Learned estimates of DFT results for known or invented materials (not calculations):

- Au26Fe8PdTa3 in C2/m, No. 12: ML-r²SCAN width of hyperbolic range 0.00 eV